Estimates from a network trained on simulations for real and hypothetical materials (not simulated directly):

According to ML-HSE06, MgZrNb2Ge2Ir2O16 (P21/m) has an estimated energy gap of 1.35 eV. At the ML-HSE06 level, GeSi$_{8}$C$_{9}$ (Aem2) shows an estimated energy gap of 2.71 eV.